# ML estimates

At the ML-RPBE level, a (0001)-oriented surface of Pt3Te4 (space group R-3m, no. 166) shows a RPBE adsorption energy of H of 0.49 eV.
According to ML-r2SCAN, the (101) surface of Ca2Pd5In (space group I4/mmm) has a work function φ of 3.39 eV.
At the ML-HSE06+SOC level, the GaAs/ZnS1−xTex (x = 0.5625) interface, pseudomorphic on GaAs(001) (remark: this method failed a lab check) shows a conduction band discontinuity ΔE_c (positive if higher in the second layer) of 0.46 eV.
At the ML-r2SCAN level, crystalline Ta3WN4 deposited on HfSiO4 (remark: a learned potential made the glass; this method failed a lab check) shows an effective metal work function of 5.09 eV.
According to ML-r2SCAN+U, Nb7Ti8O28(PO4) (space group P1) has a shear elastic modulus of 82 GPa.
At the ML-r2SCAN+rVV10 level, Al2LiRbTe4 (space group Ama2, no. 40) shows a shear elastic modulus of 10.5 GPa.
At the ML-r2SCAN+U+rVV10 level, BaCuO2 (space group P-3m1, no. 164) shows a shear elastic modulus of 23.9 GPa.
At the ML-HSE06+SOC level, the InxGa1−xAs (x = 0.8125)/CdxMg1−xS (x = 0.5625) interface, pseudomorphic on InP(001) (remark: this method failed a lab check) shows a valence band discontinuity ΔE_v (positive if higher in the first layer) of 1.77 eV.
At the ML-r2SCAN level, B2FN4YZn2 (space group P-3m1, no. 164) shows an E_form of -1.36 eV atom⁻¹.
According to ML-RPBE, the (100) surface of Pt3Sn2Sb (space group Pnma) has a RPBE adsorption energy of H of -0.12 eV.
At the ML-r2SCAN level, amorphous Ta57Zr35Al8 oxide (remark: a learned potential made the glass) shows a DC dielectric constant of 19.1.
According to ML-r2SCAN, a (10-10)-oriented surface of Cd3STe2 (space group P3m1, no. 156) has a surface energy σ of 0.26 J/m2.
At the ML-r2SCAN level, ScTh3 (space group P63/mmc, no. 194) shows a shear elastic modulus of 30.8 GPa.
At the ML-r2SCAN with HSE06 band edges level, the O-terminated diamond (110)/Ni5Ga3 interface (remark: this method failed a lab check) shows an n-type barrier height of 3.70 eV.
According to an ML model of a dielectric-dependent hybrid+SOC, the KTaxSb1−xO3 (x = 0.25)/Ca0.5Pb0.5Hf0.75Ti0.25O3 interface, pseudomorphic on LaGaO3(001) (remark: this method failed a lab check) has a conduction band discontinuity ΔE_c (positive if higher in the second layer) of 1.77 eV.
At the ML-r2SCAN+rVV10 level, a-Ge0.52Sb0.23S0.25 (remark: a learned potential made the glass) shows a Young's modulus of 47.3 GPa.
At the ML-r2SCAN level, Ge4O9Sr (space group P63/m, no. 176) shows a high-frequency dielectric constant ε_∞ (r2SCAN) of 3.15.
At the ML-r2SCAN level, V2AlC on ZnS(001) shows a specific interfacial energy of 0.37 J/m2.
According to ML-r2SCAN, Ca3In2N4 (space group C2/c, no. 15) has an effective mass of electrons of 0.217 m_e.
At the ML-r2SCAN level, AlCr4CuS8 (space group C2/m, no. 12) shows an E_form of -1.04 eV atom⁻¹.
According to ML-r2SCAN+U, Al3Cu4I6Lu9O18 (space group Ibca, no. 73) has an effective mass of electrons of 0.95 m_e.
According to ML-r2SCAN, amorphous Si65Al21Zr14 oxynitride with 49% N (remark: a learned potential made the glass) has a DC dielectric constant of 9.3.
At the ML-r2SCAN level, amorphous Si71Ni26P3 oxide (remark: a learned potential made the glass) shows a DC dielectric constant of 4.83.
At the ML-r2SCAN with HSE06's shift level, a-Ta0.75W0.25O2.62 (remark: a learned potential made the glass; this method failed a lab check) shows a predicted Tauc bandgap E_g of 4.21 eV.